| formula | method | VBO (Lu2SiO5 relative to LaInO3) [eV] |
|---|---|---|
| monoclinic Lu2SiO5 (20-1)/orthorhombic LaInO3 (100) interface | ML-r²SCAN+rVV10 with HSE06 band edges | -0.38 |